orthorhombic Pt2WPd intermetallic (#65) was studied in ML-r2SCAN, where its formation energy with spin-orbit coupling equals -0.19 eV/atom.